Output of a DFT surrogate for materials that may not exist (not simulated directly).

In(TeO3)2 (R3, no. 146) / ML-r2SCAN+rVV10 / unscreened Drude plasma energy: 1.73 eV
Sn2VTe4 (C2/m) / ML-r2SCAN+rVV10 / elastic tensor component C12: 28 GPa
Mn6Fr6N2O4 (Pc, no. 7) / ML-r2SCAN+rVV10 / B/G: 2.45
CaSO4 (P42/mcm) / ML-r²SCAN / E_coh: 4.98 eV/atom
Y3RhNi2Cu2Sn (Amm2) / ML-r²SCAN / transverse speed of sound: 2.09 km/s
Sb2Te(0001) deposited on Nb(110), coincidence cell 2 / ML-r2SCAN+rVV10 / contact potential difference Φ(Sb2Te) − Φ(Nb): -0.32 eV
Mn2Cu3Ge2 (Pm-3m, no. 221) / ML-r²SCAN / absolute spin polarisation at the Fermi level: 0.3 %
Sb(0001) deposited on TaSi2(11−21) / ML-r2SCAN+rVV10 (remark: this method failed a lab check) / Young's contact angle: 0 degrees